Machine-learning estimates for known or invented materials:

ML-r2SCAN gives Ba₂Te₄PdRu₄ (P2/m, monoclinic) a mean linear CTE at 300 K of 12.9 ppm/K.
ML-HSE06 with spin–orbit coupling predicts that Al0.3125Ga0.6875As/In0.125Al0.1875Ga0.6875As on GaAs(001) (remark: this method failed a lab check) has an electron barrier from the first layer into the second layer of -0.21 eV.